Provenance: each value below was estimated by a machine-learned model emulating the named method, and none was calculated or measured. Some random noise has been added.

ML-predicted r2SCAN+rVV10 predicts the work of adhesion (energy per area to part the interface into relaxed surfaces, leaving the impurity where the energy is lower) for the interface between Ir(111) and spinel-type ZnAl2O4(001) containing 1.2e15 S atoms per square centimetre (remark: this method failed a lab check: a work of adhesion's change between two substrates) to be 0.39 J/m2.
ML-predicted r2SCAN | the interface between NiAl(110) and Ti2N(110) (anti-rutile structure) containing F at a coverage of 1/3 ML (remark: not checked against measurements) | impurity-modified work of separation | about 0.3 J/m²
Density functional theory with ML-predicted r2SCAN+rVV10 puts the relaxed adhesion energy (work per area to split the interface, minimized over which surface keeps the impurity) for the NiAl(110)/CrB-type TaB(111) junction incorporating B at 13.9 atoms per nm² (remark: this method has passed no lab check, and failed one on pairs that react) at about 3.28 J/m².
If ML-predicted r2SCAN+rVV10 is used for an interface holding a sheet density of 1.0e15 H atoms per cm² between Au(111) and MoB(112) (α-MoB structure) (remark: this method has passed no lab check, and failed one on pairs that react), the resulting relaxed separation work is 1.3 J/m2.
We report the ML-predicted r2SCAN+rVV10 film-substrate work of separation (including relaxation, with the impurity remaining on the surface where it is more stable) for the TiN(001)/C-ended W2C(110) (ζ-Fe2N structure) interface with 1.4e15 H atoms per square centimetre (remark: this method has passed no lab check, and failed one on pairs that react) as 0.6 J/m².
With ML-predicted r2SCAN, the relaxed adhesion energy (work per area to split the interface, minimized over which surface keeps the impurity) for the CoAl(110)/WSi-ended W5Si3-type W5Si3(110) stack with an amount of Si equivalent to 0.29 ML between the layers (remark: not checked against measurements) is 2.6 J/m².
With ML-predicted r2SCAN, the relaxed separation work for Ga(010) on FeB-type TiSi(001) with 11.9 atoms of Cl per square nanometre where the two meet (remark: not checked against measurements) is 0.12 J/m2.
Turning to a layer of Bi(0001) on a substrate of TiSi(210) (FeB structure) with 7.6 atoms/nm² of Cr sandwiched between them (remark: this method has passed no lab check, and failed one on pairs that react), the ML-predicted r2SCAN+rVV10 film-substrate work of separation (including relaxation, with the impurity remaining on the surface where it is more stable) amounts to 2.4 J/m2.
Question: For a layer of Tl(0001) on a substrate of Al-ended aluminium diboride-type AlB2(0001) with 1.4e14 atoms/cm² of O sandwiched between them (remark: not checked against measurements), what is the relaxed work of separation in ML-predicted r2SCAN? Answer: 1.0 J/m2.
In the case of Mo-ended cubic perovskite-type SrMoO3(001) covered first with 7.2e14 atoms/cm² of H and then with Sb(0001) (remark: this method has passed no lab check, and failed one on pairs that react), the relaxed separation energy per unit area from ML-predicted r2SCAN+rVV10 is 0.7 J/m2.
The relaxed separation work for Ni2B(101) (CuAl2 structure) covered first with 2/3 ML of Cl and then with Pt(111) (remark: this method has passed no lab check, and failed one on pairs that react), according to ML-predicted r2SCAN+rVV10, is 1.0 J/m².
For a layer of Cu(001) on a substrate of HfO2(110) (polar orthorhombic hafnia structure) with 1/2 ML of F sandwiched between them (remark: this method failed a lab check: a work of adhesion's change between two substrates), the ML-predicted r2SCAN+rVV10 interfacial work of separation is 1.46 J/m2.
The work of separation after relaxation that ML-predicted r2SCAN assigns to Bi(0001) on fluorite-type ThO2(111) with S at a dose of 2.5e14 cm^-2 between them (remark: not checked against measurements) is 0.3 J/m2.
If you need the relaxed separation energy per unit area for a layer of RuAl(110) on a substrate of YOF(0001) (rhombohedral oxyfluoride structure) with N at a coverage of 0.38 ML sandwiched between them (remark: not checked against measurements), ML-predicted r2SCAN gives 0.4 J/m².
